Estimated by a model fitted to DFT

{"formula": "SrTl (100) [Pm-3m] on a LaMg2 (100) [Fd-3m] substrate", "xc": "ML-r2SCAN+rVV10", "ideal work of separation (W_sep) [J m-2]": 1.93}